Output of a DFT surrogate for real and hypothetical materials (not simulated directly)

Within ML-r²SCAN, VRe on amorphous Al2O3 (remark: a learned potential made the glass; this method failed a lab check) is found to have an effective work function of 4.04 eV.
Within ML-r²SCAN, a-Al$_{2}$O$_{3}$ covered by Pd (remark: a learned potential made the glass; this method failed a lab check) is found to have an effective work function of 5.08 eV.